Surrogate-model predictions

Q: What does ML-predicted r²SCAN+rVV10 give for the P$\bar{6}$m2 WN(10$\bar{1}$0)/I4/mcm Mo$_{2}$B(101) interface?
A: The ideal work of separation is 3.23 J/m².

Task: estimate the ML-predicted r²SCAN+rVV10 result for the Pm$\bar{3}$n Nb$_{3}$Au(100)/P4/mbm YB$_{4}$(001) interface.
Answer: ideal work of separation 4.75 J/m²

Q: What does ML-predicted r²SCAN+rVV10 give for Imm2 Cu2GeTe3(010) on P21/m ZrS3(001) (remark: this method failed a lab check: work of separation)?
A: The ideal work of separation is 0.23 J/m².

Task: estimate the ML-predicted r²SCAN+rVV10 result for the I$\bar{4}$2m Cu$_{2}$CdSiTe$_{4}$(001)/P4/nmm SrTiN$_{2}$(001) interface.
Answer: ideal work of separation 0.71 J/m²